{"compound": "Al4Rh3PdTh2", "space_group": "#115", "method": "ML-r²SCAN", "−ε1/ε2 at 633 nm": 0.2}
{"compound": "YAu4La5", "space_group": "#123", "method": "ML-r²SCAN", "−ε1/ε2 at 633 nm": 0.5}
{"compound": "Pt4Ga4In4LaCa3", "space_group": "#12", "method": "ML-r²SCAN", "−ε1/ε2 at 633 nm": 0.3}
{"compound": "BaTmGe10", "space_group": "Pmmm", "method": "ML-r²SCAN", "−ε1/ε2 at 633 nm": 0.1}
{"compound": "RbCd4As3", "space_group": "R-3m", "method": "ML-r²SCAN", "−ε1/ε2 at 633 nm": 0.0}
{"compound": "Y2Pd3Ge4Ca", "space_group": "P-4m2", "method": "ML-r²SCAN", "−ε1/ε2 at 633 nm": 0.2}
{"compound": "Zn4Cu2La3", "space_group": "#12", "method": "ML-r²SCAN", "−ε1/ε2 at 633 nm": 1.1}
{"compound": "Sb9As6P2Ru3", "space_group": "#12", "method": "ML-r²SCAN", "−ε1/ε2 at 633 nm": 0.0}
{"compound": "Pd7GaAs2", "space_group": "I4/mmm", "method": "ML-r²SCAN", "−ε1/ε2 at 633 nm": 0.4}
{"compound": "Mn12Tm", "space_group": "#139", "method": "ML-r²SCAN", "−ε1/ε2 at 633 nm": 0.0}
{"compound": "Tl3Al4ScY7", "space_group": "#82", "method": "ML-r²SCAN", "−ε1/ε2 at 633 nm": 0.1}
{"compound": "Ba2MgCu", "space_group": "Amm2", "method": "ML-r²SCAN", "−ε1/ε2 at 633 nm": 0.9}
{"compound": "Sr10MgAlPt4", "space_group": "Pmma", "method": "ML-r²SCAN", "−ε1/ε2 at 633 nm": 0.5}
{"compound": "Cu6Fe2Al", "space_group": "#191", "method": "ML-r²SCAN", "−ε1/ε2 at 633 nm": 0.5}
{"compound": "YCu10Sb2", "space_group": "Fmmm", "method": "ML-r²SCAN", "−ε1/ε2 at 633 nm": 0.4}
{"compound": "WZn8TiZr6", "space_group": "#12", "method": "ML-r²SCAN", "−ε1/ε2 at 633 nm": 0.0}
{"compound": "Sr5Mn4Ag", "space_group": "P4/mmm", "method": "ML-r²SCAN", "−ε1/ε2 at 633 nm": 0.5}
{"compound": "Zn2AlTh2Hf3Li", "space_group": "#8", "method": "ML-r²SCAN", "−ε1/ε2 at 633 nm": 0.2}
{"compound": "SnCuPdCa", "space_group": "#216", "method": "ML-r²SCAN", "−ε1/ε2 at 633 nm": 0.5}
{"compound": "Sc4MgAu5", "space_group": "P4/mmm", "method": "ML-r²SCAN", "−ε1/ε2 at 633 nm": 0.6}
{"compound": "Y6Au13Ga4", "space_group": "Im-3m", "method": "ML-r²SCAN", "−ε1/ε2 at 633 nm": 0.6}
{"compound": "Hf3Ta9Al2Cr2", "space_group": "Pm", "method": "ML-r²SCAN", "−ε1/ε2 at 633 nm": 0.1}
{"compound": "PdMg3In", "space_group": "#11", "method": "ML-r²SCAN", "−ε1/ε2 at 633 nm": 0.8}
{"compound": "Pt3Pd12Rh", "space_group": "#123", "method": "ML-r²SCAN", "−ε1/ε2 at 633 nm": 1.0}